Machine-learning estimates, not calculations

surrogate r2SCAN predicts that diffusion of the Ta_Si-Vac_Si complex in 4H-SiC (P63mc) (-1 charge state) has a migration barrier of 4 eV. ML-predicted r2SCAN gives diffusion of interstitial Cr in monoclinic ZrO2 (P21/c) (+1 charge state) a migration barrier of 2.63 eV. ML-estimated r2SCAN gives P migration by the interstitial mechanism in Al2O3 (R-3c) (corundum, charge +1) a migration barrier of 1.98 eV. ML-estimated r2SCAN predicts that diffusion of interstitial Sc in bixbyite Y2O3 (Ia-3) (+1 charge state) has a migration barrier of 1.65 eV. ML-r2SCAN gives In migration by the interstitial mechanism in HfO2 (Pca21) (polar orthorhombic, charge +3) a migration barrier of 2.21 eV. estimated r2SCAN gives diffusion of the Br_Te-Vac_Te complex in zinc blende ZnTe (F-43m) (+3 charge state) a migration barrier of 1.41 eV. surrogate r2SCAN predicts that diffusion of the La_Cd-Vac_Cd complex in zinc blende CdTe (F-43m) (-1 charge state) has a migration barrier of 1.46 eV. ML-HSE06 gives diffusion of interstitial Pt in bixbyite In2O3 (Ia-3) (+4 charge state) a migration barrier of 1.82 eV.